CeIr2Ga2 in I4/mmm / ML-r²SCAN / unscreened Drude plasma energy 3.65 eV
AlFeRh2 in I4/mmm / ML-r²SCAN / unscreened Drude plasma energy 4.63 eV
Al3Au2La3 in Cmcm / ML-r²SCAN / unscreened Drude plasma energy 2.55 eV
Ca3Cd5 in Cmcm / ML-r²SCAN / unscreened Drude plasma energy 3.87 eV
Ge3NiSc2 in Fmmm / ML-r²SCAN / unscreened Drude plasma energy 3.40 eV
LaPSi3Y in Fmmm / ML-r²SCAN / unscreened Drude plasma energy 4.19 eV
Sr2Zn4In4Sn3Pd2Au6 in I4/mmm / ML-r²SCAN / unscreened Drude plasma energy 5.29 eV
Al4HfRh in I4/mmm / ML-r²SCAN / unscreened Drude plasma energy 4.34 eV
SrPd2Al2 in P4/nmm / ML-r²SCAN / unscreened Drude plasma energy 4.99 eV
Ta5Nb4In2 in C2/m / ML-r²SCAN / unscreened Drude plasma energy 3.10 eV
La4V5Ir5Pd10 in Pmmm / ML-r²SCAN / unscreened Drude plasma energy 2.53 eV
BiLaTe in I4/mmm / ML-r2SCAN+rVV10 / unscreened Drude plasma energy 4.51 eV
Y3Zn2Zr4 in C2/m / ML-r²SCAN / unscreened Drude plasma energy 2.23 eV
Y21Cr7B3Rh7N7 in P4/mmm / ML-r²SCAN / unscreened Drude plasma energy 1.86 eV
Co4Ir12LaPtSr2 in Cc / ML-r²SCAN / unscreened Drude plasma energy 2.67 eV
PdGa5Au6 in Immm / ML-r²SCAN / unscreened Drude plasma energy 6.78 eV
Ni4ScZn3 in I4/mmm / ML-r²SCAN / unscreened Drude plasma energy 4.29 eV
Sc3Zn3CuNi5 in Cmmm / ML-r²SCAN / unscreened Drude plasma energy 4.06 eV
Mn3V2W in P4/mmm / ML-r²SCAN / unscreened Drude plasma energy 4.67 eV
Cu3GaZr in P21/m / ML-r²SCAN / unscreened Drude plasma energy 3.78 eV
Ge4Y3 in Pmm2 / ML-r²SCAN / unscreened Drude plasma energy 3.34 eV
Hf5Al2Ga5Ni5Pt3 in P-3m1 / ML-r²SCAN / unscreened Drude plasma energy 2.66 eV
Sc5VZn4 in P4/mmm / ML-r²SCAN / unscreened Drude plasma energy 3.00 eV
Ba7Ge3MgPd4Si3 in P-4m2 / ML-r²SCAN / unscreened Drude plasma energy 2.14 eV